These calculated values have been blurred a little, so none is exact

formula & space group & case & functional & remark & result \\
\hline
hexagonal lanthanum oxide & - & defect pair of an O interstitial and a Ge dopant on a La site ($\mathrm{O_{i}}$–$\mathrm{Ge_{La}}$) & approximate HSE06 hybrid DFT & - & transition level below conduction band (+2/+1) 4.54 eV \\
HfSiO$_{4}$ (hafnium silicate) & I4$_{1}$/amd & vacancy on the Hf sublattice (VHf) & approximate HSE06 hybrid DFT & the host may rearrange around v_Hf(+2); the host may rearrange around v_Hf(+1) & transition level above valence band (+2/+1) 1.01 eV \\
β-gallium oxide & C2/m & defect pair of Li in an interstitial position and a S dopant on an O site ($\mathrm{Li_{i}}$–$\mathrm{S_{O}}$) & approximate HSE06 hybrid DFT & S_O–Li_i(+5) may not be converged & transition level above valence band (+5/+3) 0.87 eV \\
hexagonal gallium nitride & - & defect pair of a Sc dopant on a Ga site and a Cd dopant on a Ga site (ScGa–CdGa) & approximate HSE06 hybrid DFT & - & binding energy (positive if they attract) (Cd_Ga(-1) + Sc_Ga(0) → Cd_Ga–Sc_Ga(-1)) -0.13 eV \\
4H-silicon carbide & - & vacancy on the C sublattice (VC) & approximate HSE06 hybrid DFT & - & transition level above valence band (+1/0) 1.92 eV \\
zinc-blende AlAs & F-43m & O on As's site next to Si on Al's site & approximate HSE06 hybrid DFT & - & transition level above valence band (+1/0) 0.81 eV \\
monoclinic hafnium oxide & P2$_{1}$/c & defect pair of a vacancy on the Hf sublattice and a Ti dopant on a Hf site (VHf–TiHf) & approximate HSE06 hybrid DFT & some electrons of Ti_Hf–v_Hf(-5) may be the host's own; Ti_Hf–v_Hf(-5) may not be converged; Ti_Hf–v_Hf can rearrange into a lower defect; v_Hf(-4) may not be converged & binding energy (positive if they attract) (Fermi level at the conduction band's bottom) -0.88 eV \\
AlN & P63mc & Si migration by the interstitial mechanism, wurtzite, charge 0 & approximate r2SCAN meta-GGA & - & migration barrier (within the (0 0 1) plane) 0.6 eV \\
diamond cubic silicon & Fd-3m & defect pair of C in an interstitial position and substitutional C ($\mathrm{C_{i}}$–$\mathrm{C_{Si}}$) & approximate HSE06 hybrid DFT & - & binding energy (positive if they attract) (C_Si(0) + C_i(-1) → C_Si–C_i(-1)) 1.43 eV \\
zircon-type ZrSiO$_{4}$ & - & defect pair of H in an interstitial position and a P dopant on a Si site ($\mathrm{H_{i}}$–$\mathrm{P_{Si}}$) & approximate HSE06 hybrid DFT & - & binding energy (positive if they attract) (P_Si(-1) + H_i(-1) → P_Si–H_i(-2)) 0.52 eV \\
low quartz (silica) & - & defect pair of a N dopant on an O site and a C dopant on a Si site (NO–CSi) & approximate HSE06 hybrid DFT & the host may rearrange around C_Si–N_O(+1) & transition level above valence band (+1/0) 2.09 eV \\
β-Si3N4 & P63/m & Mg on Si's site next to Ti on Si's site & approximate HSE06 hybrid DFT & - & transition level above valence band (-1/-2) 1.37 eV \\